Q: What does ML-r²SCAN+rVV10 with HSE06 band edges give for P63/mmc Zr(0001) on F-43m BP(110) (remark: this method failed a lab check)?
A: The electron Schottky barrier is 1.07 eV.

Q: What does ML-r²SCAN+rVV10 give for Cu and K on each other's sites in KCuZnTiS4 (space group Ama2) (charge: 0)?
A: The E$_f$ (close antisite pair) is 2.14 eV.

Task: estimate the ML-r²SCAN with HSE06 band edges result for interstitial Si in BaMgSi (space group Pnma) (in the growth that favours it most) (remark: further charges may be stable).
Answer: formation energy with the Fermi level at midgap 1.80 eV

Q: What does ML-HSE06 give for cubic Sr$_3$Cr$_2$Si$_3$O$_{12}$ (space group Ia$\bar{3}$d, cubic)?
A: The predicted bandgap energy is 5.02 eV.

Q: What does ML-r2SCAN give for a neutral missing aluminum atom (VAl) in cubic Ga$_3$AlN$_4$ (space group P$\bar{4}$3m, cubic) (Al-rich conditions)?
A: The formation energy E$_f$ is 9.56 eV.

Task: estimate the ML-r2SCAN result for HfSiO$_4$ with a Sb$_3$Ir metal gate (remark: a learned potential made the glass; this method failed a lab check).
Answer: effective workfunction Φ$_{eff}$ 4.83 eV

Task: estimate the ML-r²SCAN with hybrid band edges result for SiGe$_3$ with a N$_2$O$_5$ overlayer (remark: a learned potential made the glass; this method failed a lab check).
Answer: conduction band offset E$_c$(insulator) − E$_c$(semiconductor) 2.40 eV

Q: What does ML-r²SCAN+rVV10 give for rhombohedral MnAsSe$_2$ (space group R$\bar{3}$m, rhombohedral) (remark: without LO-TO splitting)?
A: The maximum zone-center phonon frequency (no LO-TO splitting) is 230 cm^-1.

Task: estimate the ML-r2SCAN result for B$_{13}$Co$_{61}$Fe$_{26}$ metallic glass (remark: a learned potential made the glass; the modulus is about 15% above a fully relaxed glass's).
Answer: Young's modulus 166 GPa

Q: What does ML-r2SCAN give for NiBS2 (space group I-42d)?
A: The E$_f$ is -0.36 eV/atom.

Task: estimate the ML-r²SCAN+rVV10 result for hexagonal Li$_4$Ta$_3$Ni$_3$SnPd (space group P$\bar{6}$2m, hexagonal).
Answer: shear modulus μ 62 GPa

Q: What does ML-r²SCAN+U+rVV10 give for the (001) surface of MgAu2O4 (space group I41/amd)?
A: The IP is 6.65 eV.